Within ML-r²SCAN+rVV10 with HSE06 band edges, Gd2BiO2(101) [I4/mmm] deposited on NbVO5(100) [Pnma] (remark: this method failed a lab check; 4f levels left out) is found to have an n-type SBH of 0.13 eV.
W(110) [Im-3m] deposited on Ba2ZnN2(110) [I4/mmm] was studied in ML-r²SCAN+rVV10 with HSE06 band edges (remark: this method failed a lab check), where its n-type SBH equals -0.16 eV.
ZrB2(10-11) [P6/mmm] deposited on MgGeAs2(001) [I-42d] was studied in ML-r²SCAN+rVV10 with HSE06 band edges (remark: this method failed a lab check), where its n-type SBH equals 0.98 eV.
YSi(001) [Cmcm] deposited on Al4C3(0001) [R-3m] was studied in ML-r²SCAN+rVV10 with HSE06 band edges (remark: this method failed a lab check), where its n-type SBH equals 0.63 eV.
Within ML-r²SCAN+rVV10 with HSE06 band edges, P63/mmc Pt2B(0001) on P-3m1 MgCl2(0001) (remark: this method failed a lab check) is found to have an n-type SBH of 2.75 eV.
Within ML-r²SCAN+rVV10 with HSE06 band edges, Au(111) [Fm-3m] deposited on BaH2(100) [Pnma] (remark: this method failed a lab check) is found to have an n-type SBH of 1.81 eV.
Re(10-10) [P63/mmc] deposited on Ba2BiSbO6(10-11) [R-3] was studied in ML-r²SCAN+rVV10 with HSE06 band edges (remark: this method failed a lab check), where its n-type SBH equals 0.75 eV.
Cu(110) [Fm-3m] deposited on CaNb2O6(010) [Pbcn], fit 2 was studied in ML-r²SCAN+rVV10 with HSE06 band edges (remark: this method failed a lab check), where its n-type SBH equals 0.98 eV.
Ta2N(11-2-1) [P-31m] deposited on CdCl2(0001) [R-3m] was studied in ML-r²SCAN+rVV10 with HSE06 band edges (remark: this method failed a lab check), where its n-type SBH equals 0.38 eV.
Ti(10-11) [P63/mmc] deposited on MgAl2Se4(0001) [R-3m] was studied in ML-r²SCAN+rVV10 with HSE06 band edges (remark: this method failed a lab check), where its n-type SBH equals 0.27 eV.
Within ML-r²SCAN+rVV10 with HSE06 band edges, B13C2(0001) [R-3m] deposited on HfO2(111) [Fm-3m] (remark: this method failed a lab check) is found to have an n-type SBH of 1.60 eV.
Within ML-r²SCAN+rVV10 with HSE06 band edges, P-62m Pt2Ge(10-11) on Imma Zn2SnO4(011) [spinel (111)], fit 2 (remark: this method failed a lab check) is found to have an n-type SBH of 0.51 eV.
YSi2(11-20) [P6/mmm] deposited on AlF3(10-11) [R-3c] was studied in ML-r²SCAN+rVV10 with HSE06 band edges (remark: this method failed a lab check), where its n-type SBH equals 2.66 eV.
Within ML-r²SCAN+rVV10 with HSE06 band edges, Pm-3m HoRh(110) on 4H SiC(10-10) (remark: this method failed a lab check; 4f levels left out) is found to have an n-type SBH of 1.77 eV.
Within ML-r²SCAN+rVV10 with HSE06 band edges, Fm-3m YH2(110) on Pnma Mg2SiO4(100) (remark: this method failed a lab check) is found to have an n-type SBH of 1.59 eV.
Pd13Te3(100) [Fd-3m] deposited on AlN(11-20) [P63mc], fit 3 was studied in ML-r²SCAN+rVV10 with HSE06 band edges (remark: this method failed a lab check), where its n-type SBH equals 3.32 eV.
Within ML-r²SCAN+rVV10 with HSE06 band edges, LaSe(100) [Fm-3m] deposited on MgO(100) [Fm-3m], fit 2 (remark: this method failed a lab check) is found to have an n-type SBH of 2.28 eV.
P6/mmm TaB2(0001) on I4/mmm Ba2SnO4(001) was studied in ML-r²SCAN+rVV10 with HSE06 band edges (remark: this method failed a lab check), where its n-type SBH equals 0.62 eV.
Ta(110) [Im-3m] deposited on Ba5Ta4O15(0001) [P-3m1] was studied in ML-r²SCAN+rVV10 with HSE06 band edges (remark: this method failed a lab check), where its n-type SBH equals 0.34 eV.
V(100) [Im-3m] deposited on RuIn3(001) [P42/mnm] was studied in ML-r²SCAN+rVV10 with HSE06 band edges (remark: this method failed a lab check), where its n-type SBH equals 0.30 eV.
Within ML-r²SCAN+rVV10 with HSE06 band edges, Ni3Sn4(001) [C2/m] deposited on RbLaS2(10-14) [R-3m] (remark: this method failed a lab check) is found to have an n-type SBH of 1.10 eV.
W5Si3(100) [I4/mcm] deposited on HfSe2(0001) [P-3m1] was studied in ML-r²SCAN+rVV10 with HSE06 band edges (remark: this method failed a lab check), where its n-type SBH equals 0.16 eV.
Fm-3m Rh(111) on I-42d AgAlTe2(101) was studied in ML-r²SCAN+rVV10 with HSE06 band edges (remark: this method failed a lab check), where its n-type SBH equals 1.20 eV.
Pm-3m NdZn(110) on P-3m1 Ge2Sb2Te5(0001) was studied in ML-r²SCAN+rVV10 with HSE06 band edges (remark: this method failed a lab check; 4f levels left out), where its n-type SBH equals 0.00 eV.